Estimates, from a fitted model

compound | ML-estimated highest phonon frequency [wavenumbers]
Fe0.48Co2.52O4 680
AgSb 140
BiH₃ 2400
Ta₀.₆₂Hf₀.₅N₀.₃₈O₁.₅ 750
Yb3Ti5N8 600
Ba₂Ni₀.₈Co₀.₂TeO₆ 750
Mg₂As₁.₄P₀.₆O₇ 1100
Rb₂PdCl₄ (space group P4/mmm) 330